Task: estimate the ML-r²SCAN result for amorphous silicon scandium yttrium titanium oxide (Si$_{0.67}$Sc$_{0.18}$Y$_{0.1}$Ti$_{0.05}$O$_{1.86}$) (remark: a learned potential made the glass).
Answer: form. energy -3.13 eV atom⁻¹

Q: What does ML-r²SCAN give for Cs$_{2}$BeTiO$_{4}$ (F$\bar{4}$3m, No. 216) (at 300 K)?
A: The κ$_{L}$ (isotopically pure) is 2.88 W/(m K).